Similarly, the ML-estimated volume per atom of monoclinic H11C6Cl3N2O (P2_1/c) is 11.1 Å³.

Similarly, the ML-estimated volume per atom of AgC3F5H6OSb is 10.9 Å³.